All results below come from a machine-learned surrogate that estimates what the named method would give; none is a calculation or measurement. Some random noise has been added.

Next is interstitial F at the ErSi (CrB type)/Ge(001) interface (remark: an idealized interface), where ML-estimated r2SCAN puts the best-site segregation energy (interface minus semiconductor interior) at -2.45 eV.
For SiGe, ordered as zinc blende (the real alloy is random) containing W at an interstitial site and a single Nb atom replacing Ge as nearest neighbours, the pair dissociation energy (energy needed to split the neutral pair into isolated neutral defects) at the ML-estimated HSE06 level of theory is 1.5 eV.
With ML-estimated r2SCAN, the solute segregation energy (energy with the dopant at its preferred interface site less that with it in the semiconductor) for the ZrMo2/Si(111) heterointerface hosting an interstitial Cu atom (remark: an idealized interface) is -0.5 eV.
With ML-estimated HSE06, the pair stabilization energy (energy saved by combining two neutral defects into a neutral complex) for the Cu_i defect trapped at a single Hf vacancy in Hf0.5Zr0.5O2 in hafnia's polar orthorhombic form, with Hf and Zr in alternate (001) planes is about 7.44 eV.
Result for Se on a host lattice site at the boundary between SiGe(001) and a film of In (remark: an idealized interface), ML-estimated r2SCAN level, segregation energy (final minus initial energy as the dopant leaves the semiconductor interior for the best interface site): -0.9 eV.
We report the ML-estimated r2SCAN relaxed work of separation (cost per unit area of detaching the film, with the impurity on the more favourable face) for Ga2O3(0001) (corundum structure) coated with Ni(111), with a sheet density of 6.2e14 B atoms per cm² at the boundary (remark: not checked against measurements) as about 3.2 J/m².
Density functional theory with ML-estimated HSE06 puts the interstitial binding energy (relative to the existing neutral cluster and a distant neutral interstitial, positive if bound) for germanium containing N at an interstitial site attached to the vacancy-dopant cluster C3V at about 3.5 eV.
